Values estimated by a neural network for materials that may not exist.

We ran ML-r2SCAN meta-GGA on Sr$_2$Mg$_5$Al$_5$ (space group Pmmm) and found that its shear modulus is 34.0 GPa. When Cu2HfI6 (space group P21/c) is calculated with ML-r2SCAN meta-GGA, the shear modulus is 6.0 GPa.